## Ca3Cu3Zn [C2/m]
ML-r2SCAN meta-GGA results
bare plasma frequency ωpl: 3.7 eV

## monoclinic Ca2Th5SbAu8 [C2/c]
ML-r2SCAN meta-GGA results
r2SCAN plasma frequency: 2.5 eV